# Values estimated by a neural network for possibly hypothetical materials

ML-r²SCAN gives BaScBiHfS₆ (P1̄) a hole Fröhlich parameter αh of 2.0.
ML-r²SCAN predicts that Y₄MnC₅ (P4/nmm) has an E_coh per atom of 6.2 eV atom⁻¹.
ML-r²SCAN+rVV10 shifted to the HSE06 gap predicts that CaBr₂F₈ (I422) has a long-wavelength birefringence of 0.20.
ML-r²SCAN predicts that BaSr₃Sn₂O₈ (Imma) has an E(VB) − E(VB−1) of 0.02 eV.